Estimated by a model fitted to DFT

[surrogate HSE06] Si, B_Si bound to a nearest-neighbour Si vacancy carrying total charge +1, diamond-cubic: migration barrier = 2.23 eV
[ML-HSE06] hexagonal GaN, Ca_Ga-Ge_Ga pair: binding energy of the neutral pair = 3.27 eV
[ML-HSE06] α-Al2O3, first-neighbour pair formed by the Al_O substitutional defect and a single Na atom replacing Al (remark: shallow levels aren't counted): ε(-2/-3) − E_V = 6.07 eV
[ML-estimated HSE06] 4H-SiC, interstitial Fe next to interstitial Si: binding energy for all-neutral constituents = 1.67 eV
[ML-HSE06] monoclinic HfO2, In on Hf's site next to Y on Hf's site (remark: shallow levels aren't counted): transition level above valence band (+1/0) = 0.28 eV
[ML-predicted HSE06] germanium, Al on Ge's site next to Zn on Ge's site: binding energy for all-neutral constituents = -0.13 eV
[estimated HSE06] wurtzite AlN, vacancy of Al next to interstitial Be: neutral-state association energy = 8.42 eV
[surrogate HSE06] cassiterite (SnO2), F_O-Be_i pair: binding energy (positive if they attract) (F_O(+1) + Be_i(+2) + 2 e⁻ → F_O–Be_i(+1)) = -0.32 eV